Machine-learning estimates, not calculations

KO(010)/Cu₂MgSiS₄(110) interface by surrogate r2SCAN+rVV10 → work of separation 0.54 J/m²